Formula, Space group, Method, Remark, Result
"amorphous aluminum silicon yttrium oxynitride (Si/(Al+Si+Y) = 0.15, Y/(Al+Si+Y) = 0.15, N/(N+O) = 0.48)", -, ML-r2SCAN+rVV10, a learned potential made the glass, elastic modulus (E) 171 GPa
Al0.1875Ga0.8125As0.75P0.25/In0.3125Ga0.6875As0.875P0.125 heterojunction on a (001) GaAs substrate, -, ML-HSE06+SOC, this method failed a lab check, conduction band step from the first layer to the second layer -0.48 eV
Os(0001) on a cuprite-structured Cu2O(111) substrate, -, ML-r2SCAN+rVV10 with HSE06 band edges, -, n-type Schottky barrier 1.08 eV
C2H8N2S2Zn2, No. 61, ML-r2SCAN+rVV10, -, electron band mass 0.62 m₀